Estimates from a network trained on simulations for real and hypothetical materials (not simulated directly).

Crystal  Space group  Case  Functional  Surface formation energy [J/m²]
orthorhombic scandium yttrium nitride (Sc3YN)  Cmcm  (001) facet  ML-r²SCAN  1.2
orthorhombic intermetallic AlMo  Cmmm  (001) facet  ML-r²SCAN  2.1
Ba3Pd2P2  Immm  (010) surface  ML-r2SCAN+rVV10  0.7
anti-Th3P4-type La4Sb3  -  (110) facet  ML-r2SCAN+rVV10  1.1
tetragonal intermetallic Au2RhIn  P4/mmm  (112) facet  ML-r²SCAN  1.2
rhombohedral magnesium scandium rhodium sulfide (Mg2ScRh3S8)  R-3m  (10-17) facet  ML-r2SCAN+rVV10  1.1
triclinic titanium niobium sulfide (TiNbS6)  P-1  (120) facet  ML-r²SCAN  0.2
tetragonal intermetallic DyFe4Co8  I4/mmm  (001) facet  ML-r²SCAN  2.3